# Surrogate-model predictions for known or invented materials

Task: estimate the ML-HSE06 + spin-orbit coupling result for the junction between GaAs1−xSbx (x = 0.9375) and GaSb (substrate: GaSb(001)) (remark: this method failed a lab check).
Answer: valence band offset ΔEv (positive if lower in GaSb) -0.01 eV

Q: What does ML-HSE06 + spin-orbit coupling give for the junction between InP1−xSbx (x = 0.875) and Cd0.875Mg0.125S0.1875Te0.8125 (substrate: In0.125Al0.875Sb(110)) (remark: this method failed a lab check)?
A: The valence band offset ΔEv (positive if lower in Cd0.875Mg0.125S0.1875Te0.8125) is 0.96 eV.

Q: What does ML-HSE06 + spin-orbit coupling give for the junction between In0.0625Al0.125Ga0.8125N and In0.125Al0.5625Ga0.3125N (substrate: GaN(0001)) (remark: this method failed a lab check)?
A: The valence band offset ΔEv (positive if lower in In0.125Al0.5625Ga0.3125N) is 0.20 eV.

Q: What does ML-HSE06 + spin-orbit coupling give for the junction between CdS1−xSex (x = 0.4375) and InxAl1−xAs (x = 0.4375) (substrate: GaAs0.5625Sb0.4375(001)) (remark: this method failed a lab check)?
A: The valence band offset ΔEv (positive if lower in In0.4375Al0.5625As) is -0.79 eV.

Task: estimate the ML-HSE06 + spin-orbit coupling result for the junction between In0.5Ga0.5As0.9375Sb0.0625 and In0.375Al0.625As0.5Sb0.5 (substrate: GaSb(110)) (remark: this method failed a lab check).
Answer: valence band offset ΔEv (positive if lower in In0.375Al0.625As0.5Sb0.5) 0.08 eV

Task: estimate the ML-HSE06 + spin-orbit coupling result for the junction between InAs1−xSbx (x = 0.0625) and AlSb (substrate: GaSb(110)) (remark: this method failed a lab check).
Answer: valence band offset ΔEv (positive if lower in AlSb) -0.16 eV

Q: What does ML-HSE06 + spin-orbit coupling give for the junction between InSb and InxAl1−xAs (x = 0.0625) (substrate: GaAs0.875Sb0.125(001)) (remark: this method failed a lab check)?
A: The valence band offset ΔEv (positive if lower in In0.0625Al0.9375As) is 1.87 eV.

Q: What does ML-HSE06 + spin-orbit coupling give for the junction between Si1−xGex (x = 0.875) and Si1−xGex (x = 0.96875) (substrate: GaAs(001)) (remark: this method failed a lab check)?
A: The valence band offset ΔEv (positive if lower in Si0.03125Ge0.96875) is -0.08 eV.

Q: What does ML-HSE06 + spin-orbit coupling give for the junction between InxGa1−xAs (x = 0.6875) and InAs0.375P0.5Sb0.125 (substrate: GaSb(110)) (remark: this method failed a lab check)?
A: The valence band offset ΔEv (positive if lower in InAs0.375P0.5Sb0.125) is 0.09 eV.

Task: estimate the ML-HSE06 + spin-orbit coupling result for InAs0.6875P0.3125/AlAs on GaAs0.625Sb0.375(110) (remark: this method failed a lab check).
Answer: valence band offset ΔEv (positive if lower in AlAs) 0.53 eV

Q: What does ML-HSE06 + spin-orbit coupling give for the junction between In0.1875Al0.0625Ga0.75As and In0.625Ga0.375As0.9375P0.0625 (substrate: InP(001)) (remark: this method failed a lab check)?
A: The valence band offset ΔEv (positive if lower in In0.625Ga0.375As0.9375P0.0625) is 0.07 eV.

Task: estimate the ML-HSE06 + spin-orbit coupling result for the junction between InAs and In0.5Al0.5As0.0625P0.9375 (substrate: InP(001)) (remark: this method failed a lab check).
Answer: valence band offset ΔEv (positive if lower in In0.5Al0.5As0.0625P0.9375) 0.65 eV